These calculated values have been blurred a little, so none is exact

Within approximate HSE06, a Be atom occupying a Si site in 4H-SiC is found to have a transition level above valence band (-1/-2) of 0.99 eV. The first-neighbour pair formed by the N monovacancy and a single O atom replacing N in BN in F-43m was studied in approximate HSE06 (remark: O_N–v_N can rearrange into a lower defect; at or just beyond a band edge in HSE06), where its ε(+3/+2) referenced to the valence band edge equals -0.09 eV.